These calculated values have been blurred a little, so none is exact.

Result for H interstitial migration in germanium (Fd-3m, cubic, diamond-cubic, q=+1), approximate DFT-r2SCAN level, migration energy (E<sub>m</sub>) for three-dimensional transport: 0.8 eV.
The migration barrier along [0 0 1] that approximate DFT-r2SCAN assigns to Mo interstitial migration in germanium(IV) oxide (P3<sub>1</sub>21, trigonal, α-quartz, q=+2, unpaired electrons: 2) is 1.7 eV.
For the migration energy (E<sub>m</sub>) for three-dimensional transport for Al interstitial migration in zinc monosulfide (F-43m, cubic, zinc-blende, q=+3) (remark: In r2SCAN a form with the displaced host atom further from the guest, or the host further rearranged, lies up to 0.3 eV below the lowest compact form), the approximate DFT-HSE06 value is 1.97 eV.
We report the approximate DFT-r2SCAN migration barrier along [0 0 1] for Cr interstitial migration in aluminum(III) oxide (R-3c, rhombohedral, corundum, q=+3, unpaired electrons: 3) (remark: 1 of the search's elastic bands or relaxations gave no result, which could hide a lower path) as 3.59 eV.
For Zr migration by the interstitial mechanism in Si (Fd-3m, diamond-cubic, charge 0, unpaired electrons: 2) (remark: At the lowest form or the saddle a carrier is only weakly bound, and spreads over much of the supercell), the migration energy (E<sub>m</sub>) for three-dimensional transport expected from approximate DFT-r2SCAN is 2.28 eV.
The approximate DFT-HSE06 data give the migration barrier along [0 0 1] for Hf interstitial migration in tin(IV) oxide (P4<sub>2</sub>/mnm, tetragonal, rutile, q=+4) as about 0.93 eV.
If you need the energy barrier for migration within the (0 0 1) plane for vacancy-mediated Mg diffusion on the Be sublattice in beryllium monoxide (P6<sub>3</sub>mc, hexagonal, wurtzite, q=-2), approximate DFT-r2SCAN gives about 2.0 eV.
Applied to La interstitial migration in yttrium aluminium garnet (Ia-3d, cubic, garnet, q=+3) (remark: r2SCAN's barrier changed by -0.34 eV from the smaller supercell to the larger, so it may not be converged in the cell's size; In r2SCAN a form with the displaced host atom further from the guest, or the host further rearranged, lies up to 0.4 eV below the lowest compact form), approximate DFT-HSE06 gives the migration energy (E<sub>m</sub>) for three-dimensional transport as about 1.42 eV.
When Be interstitial migration in germanium (Fd-3m, cubic, diamond-cubic, q=+2) is treated with approximate DFT-HSE06, the migration energy (E<sub>m</sub>) for three-dimensional transport is about 0.30 eV.
The table lists the approximate DFT-r2SCAN energy barrier for migration within the (1 0 0) plane for Cl interstitial migration in zirconium(IV) oxide (P2<sub>1</sub>/c, monoclinic, monoclinic, q=-1) (remark: The r2SCAN search in 240 sites also met a path whose top is at only about 1.1 eV) as about 1.69 eV.
